Rough figures, taken from calculations and perturbed at random

Calculations on an extra N atom between lattice sites with interstitial C as its nearest neighbour in 4H-SiC with approximate HSE06 (remark: N_i can rearrange into a lower defect) yield a binding energy for all-neutral constituents of 3.29 eV. Calculations on a N_i interstitial in baddeleyite-type HfO2 with approximate HSE06 (remark: N_i(-3) can rearrange into a lower defect; the host may rearrange around N_i(-3); N_i can rearrange into a lower defect) yield a thermodynamic -1/-3 level above the valence band of 3.87 eV.